| Compound | Space group | System | Theory | Remark | Result |
|---|---|---|---|---|---|
| CaTe2 | I4/mcm, #140 | (101) face, from the bulk band edges | ML-hybrid DFT (HSE06) | - | ionization energy 4.5 eV |
| Ag13Zr3 | Amm2, #38 | - | ML-DFT (r2SCAN) | - | predicted band gap E_g 0.0 eV |
| LaScO3/LaAlxIn1−xO3 (x = 0.75) heterostructure, pseudomorphic on CaZrO3(001) | - | - | an ML model of a dielectric-dependent hybrid with spin–orbit coupling | this method failed a lab check | valence band lineup (LaScO3 measured from LaAl0.75In0.25O3) 0.0 eV |
| Mn4Al11 | P-1, #2 | (01-1) face | ML-DFT (r2SCAN) | - | work function 4.2 eV |
| SrZnB2O5 | C2/c | - | ML-GW (G0W0@r2SCAN) | - | predicted band gap E_g 7.1 eV |
| V25O32 | P1, #1 | - | ML-r2SCAN+U | - | ΔE_f -2.4 eV per atom |
| Cs2Pd2PtS4 | C2/m, #12 | - | ML-r2SCAN+rVV10 | - | predicted band gap E_g 0.6 eV |
| YSb(100) (Fm-3m)/Ge4As2Te7(0001) (R-3m) interface | - | - | ML-r2SCAN+rVV10 with HSE06 band edges | this method failed a lab check | electron Schottky barrier 0.0 eV |